| compound | method | remark | electron barrier [eV] |
|---|---|---|---|
| TiIr3/Si(111) contact | ML-r2SCAN with HSE06 band edges | this method failed a lab check | 0.62 |